Estimates for ideal, clean interfaces

Formula  Method  Work of separation [J/m²]
Fe3Al (110)/Ag (111) interface  surrogate r2SCAN+rVV10  2.71